- Ni₃AuZn₆ (#166), (Au_Zn + Zn_Au) defect complex, charge: 0: ML-r2SCAN antisite pair formation energy (nearby sites) 0.12 eV
- non-crystalline Zr₀.₈₁Al₀.₁Si₀.₀₅Ti₀.₀₄O₁.₉₅: ML-r²SCAN+rVV10 (remark: a learned potential made the glass) per-atom formation energy -3.58 eV per atom
- Ba2Dy2Te2Ir2O15 (P-1): ML-HSE06 (remark: 4f levels left out) predicted band gap 2.08 eV
- CoSbF5 (C2/c): ML-r²SCAN+U predicted band gap 3.93 eV
- NiPt₂Sn₆ (#71): ML-r2SCAN formation energy per atom -0.33 eV per atom
- non-crystalline Mg₀.₄₂Si₀.₃₇Sc₀.₂₁O₁.₄₇₅: ML-r2SCAN (remark: a learned potential made the glass) ΔE_form -3.10 eV per atom
- NaMnSbS₃ (#19), S vacancy (V_S), under the most favorable growth conditions for the defect: ML-r²SCAN with HSE06 band edges (remark: further charges may be stable) formation energy with the Fermi level at midgap 1.38 eV
- Zn₂Ge₂O₇ (#8): ML-r²SCAN+U effective mass of electrons 0.66 mₑ